# Neural-network predictions (not simulated directly)

Task: estimate the ML-r2SCAN result for Ca2ZnGa4B2H24 [C2/m].
Answer: electron m* (∥ c) 0.89 mₑ

Q: What does ML-r2SCAN give for Tl2NiGe7S12 [P3c1]?
A: The electron m* (∥ c) is 3.0 mₑ.

Q: What does ML-r2SCAN give for Cs2NaB3F12 [R-3m]?
A: The electron m* (∥ c) is 0.58 mₑ.

Task: estimate the ML-r2SCAN result for LiCuGeO4 [Imma].
Answer: electron m* (∥ c) 5.4 mₑ

Q: What does ML-r2SCAN+U give for Al7Zn2InO14 [P21/c]?
A: The electron m* (∥ c) is 0.41 mₑ.

Task: estimate the ML-r2SCAN result for NaCu2FeH8 [P-3m1].
Answer: electron m* (∥ c) 3.9 mₑ

Q: What does ML-r2SCAN give for CaGd3Ge4At3Ir2 [P-1]?
A: The electron m* (∥ c) is 1.00 mₑ.

Task: estimate the ML-r2SCAN+rVV10 result for NaLiSn2Cl6 [R3].
Answer: electron m* (∥ c) 1.37 mₑ

Task: estimate the ML-r2SCAN result for BaCdF4 [Pnma].
Answer: electron m* (∥ c) 0.58 mₑ

Task: estimate the ML-r2SCAN+rVV10 result for TlNbI3Br2Cl [P1].
Answer: electron m* (∥ c) 1.17 mₑ

Task: estimate the ML-r2SCAN result for Nd5P2O10Cl [C2/m].
Answer: electron m* (∥ c) 0.85 mₑ

Q: What does ML-r2SCAN+rVV10 give for PtGeF6 [C2/c]?
A: The electron m* (∥ c) is 2.12 mₑ.

Task: estimate the ML-r2SCAN+U result for PtAlNbO6 [P1].
Answer: electron m* (∥ c) 0.88 mₑ

Q: What does ML-r2SCAN+rVV10 give for MgV2Mo2S8 [Imm2]?
A: The electron m* (∥ c) is 4.7 mₑ.

Task: estimate the ML-r2SCAN result for MgBH3 [Pnma].
Answer: electron m* (∥ c) 0.82 mₑ

Task: estimate the ML-r2SCAN+rVV10 result for CsRb2TlCl4 [P2/m].
Answer: electron m* (∥ c) 0.58 mₑ

Task: estimate the ML-r2SCAN+rVV10 result for K2VSbS5 [P2_1/m].
Answer: electron m* (∥ c) 4.9 mₑ

Task: estimate the ML-r2SCAN result for SnWO4 [Pnna].
Answer: electron m* (∥ c) 2.24 mₑ

Task: estimate the ML-r2SCAN+rVV10 result for C15H14O3 [Pc].
Answer: electron m* (∥ c) 5.7 mₑ

Q: What does ML-r2SCAN+U give for NaCa2MnCl8 [P2/m]?
A: The electron m* (∥ c) is 6.1 mₑ.

Q: What does ML-r2SCAN give for Ag3RhHfO5 [C2/m]?
A: The electron m* (∥ c) is 0.59 mₑ.

Task: estimate the ML-r2SCAN+rVV10 result for Rb2WS4 (rubidium tetrathiotungstate) [Pnma].
Answer: electron m* (∥ c) 1.66 mₑ

Task: estimate the ML-r2SCAN+U result for CoFeSi2O6 [P-31m].
Answer: electron m* (∥ c) 25.2 mₑ

Q: What does ML-r2SCAN+rVV10 give for Ba2OS [R-3m]?
A: The electron m* (∥ c) is 0.54 mₑ.